Neural-network predictions for possibly hypothetical materials (not calculations).

ML-DFT (r2SCAN) run on Co₅Ag₂ [#12] finished: C12 = 127 GPa
ML-r2SCAN+rVV10 run on KNdCl4 [P4/nbm] finished: ΔE_f with SOC = -2.59 eV atom⁻¹
ML-r2SCAN+rVV10 with HSE06 band edges run on R-3 ZnTiO3(0001) on R-3 Ba2BiSbO6(0001) finished: conduction band offset of ZnTiO₃ with respect to Ba₂BiSbO₆ = 0.19 eV
ML-DFT (r2SCAN) run on La₆Au₅Zn [#71] finished: unscreened plasma energy of the conduction electrons = 4.24 eV